Machine-learning estimates, not calculations

3C-SiC, migration of the As interstitial, -1 charge state by surrogate r2SCAN -> migration barrier 1.81 eV
rhombohedral LiTaO3, As–vacancy pair moving on the O sublattice, +1 charge state by estimated r2SCAN -> migration barrier 2.55 eV
La2O3 (space group P-3m1), Se migration by the interstitial mechanism, hexagonal, charge +2 by ML-HSE06 -> migration barrier 1.3 eV
fcc Ag, Sn–vacancy pair moving on the Ag sublattice by estimated r2SCAN -> migration barrier 0.64 eV
α-quartz GeO2, migration of the Mn interstitial, +3 charge state by ML-estimated r2SCAN -> migration barrier 0.36 eV
polar orthorhombic HfO2, migration of the P interstitial, +3 charge state by ML-r2SCAN -> migration barrier 1.41 eV
zinc-blende GaP, migration of the F interstitial, +1 charge state by surrogate r2SCAN -> migration barrier 1.45 eV
zinc-blende ZnS, migration of the Ti interstitial, neutral by ML-estimated r2SCAN -> migration barrier 1.16 eV